These notes report only estimates from a machine-learned model of what the named methods would give, not calculations or measurements. Some random noise has been added.

With the ML-r2SCAN functional, the dopant segregation energy for the F_i defect at the boundary between Si (111) and a film of Gd5Si3 (relaxed from COD 1533596) (remark: an idealized interface) works out to about -3.52 eV.
The predicted dopant segregation energy (best interface site relative to the semiconductor interior, negative if the interface is preferred) for a single C atom replacing Ge where Cr meets Ge (001) (remark: an idealized interface), using ML-r2SCAN, is -0.9 eV.
For EuSi2 (ThSi2 type) on Ge (110) with Be at a site normally held by Ge at the interface (remark: an idealized interface), the dopant segregation energy (positive if the dopant prefers the semiconductor interior to every interface site) at the ML-r2SCAN level of theory is -1.3 eV.
The interfacial segregation energy (energy at the preferred interface site, taking the semiconductor interior as zero) for an extra Fe atom between lattice sites at the buried interface of Os-covered Si (001) (remark: an idealized interface), according to ML-r2SCAN, is about -2.5 eV.
For C at a site normally held by Si where AuGa meets SiGe (110) (remark: an idealized interface), we find the ML-r2SCAN interface segregation energy (referenced to the dopant inside the semiconductor, negative if the best interface site attracts it) to be about -1.13 eV.
[ML-r2SCAN] The best-site segregation energy (interface minus semiconductor interior) for the VSn2 (relaxed from COD 1528218)/Ge (111) interface with In occupying one Ge site (remark: an idealized interface) is about -0.8 eV.
For an extra C atom between lattice sites at the plane of contact between WSi2 (MoSi2 type) and Si (001) (remark: an idealized interface), the ML-r2SCAN interfacial dopant segregation energy is -2.16 eV.
